Values estimated by a neural network for possibly hypothetical materials.

Pnma Li3PO4(101) on P-3m1 SrMg2As2(0001); ML-r2SCAN+rVV10 (remark: this method failed a lab check); separation work: 0.88 J/m^2
I4/mmm ZrAl3 (001) deposited on I-42d MgGeAs2 (101), fit 3; ML-r2SCAN+rVV10 (remark: this method failed a lab check); separation work: 1.72 J/m^2
Pm-3m HoHg (111) deposited on P2_1 Te2O5 (001); ML-r2SCAN+rVV10 (remark: this method failed a lab check); separation work: 4.54 J/m^2
Fm-3m RbF (100) deposited on P-4m2 InGaAs2 (100) [zincblende (110)]; ML-r2SCAN+rVV10 (remark: this method failed a lab check); separation work: 0.26 J/m^2
F-43m InSb(110) on F-43m VFeSb(110); ML-r2SCAN+rVV10 (remark: this method failed a lab check); separation work: 1.96 J/m^2
P6_3/mmc Hf (0001) deposited on Pnma BaCu2S2 (001); ML-r2SCAN+rVV10 (remark: this method failed a lab check); separation work: 3.27 J/m^2
Cmcm ZrGe2 (001) deposited on I-42d AgGaTe2 (101); ML-r2SCAN+rVV10 (remark: this method failed a lab check); separation work: 0.92 J/m^2
Im-3m Ta(110) on R-3m LaSb5O12(10-14), fit 2; ML-r2SCAN+rVV10 (remark: this method failed a lab check); separation work: 4.22 J/m^2
Fd-3m LiZn(110) on Cmc21 BaZnF4(010); ML-r2SCAN+rVV10 (remark: this method failed a lab check); separation work: 0.63 J/m^2
Pm-3m ScAl3 (100) deposited on Fm-3m GdSb (100); ML-r2SCAN+rVV10 (remark: this method failed a lab check); separation work: 1.44 J/m^2
Pm-3m TiRe (100) deposited on Pm-3m YMg (100); ML-r2SCAN+rVV10 (remark: this method failed a lab check); separation work: 4.20 J/m^2
I4_1/amd Sn (110) deposited on F-43m ZnSe (110); ML-r2SCAN+rVV10 (remark: this method failed a lab check); separation work: 0.52 J/m^2
P6_3/mmc CuScO2 (11-22) deposited on P4/mbm RbAlF4 (100); ML-r2SCAN+rVV10 (remark: this method failed a lab check); separation work: 0.95 J/m^2
Fm-3m Rb2PtCl6(111) on C2/c Y2GeO5(20-1); ML-r2SCAN+rVV10 (remark: this method failed a lab check); separation work: 0.41 J/m^2
R-3m RbTmO2 (10-14) deposited on P-4m2 CdZnTe2 (100) [zincblende (110)]; ML-r2SCAN+rVV10 (remark: this method failed a lab check); separation work: 0.42 J/m^2
Fm-3m CaO (100) deposited on Pnma GeS (001); ML-r2SCAN+rVV10 (remark: this method failed a lab check); separation work: 0.59 J/m^2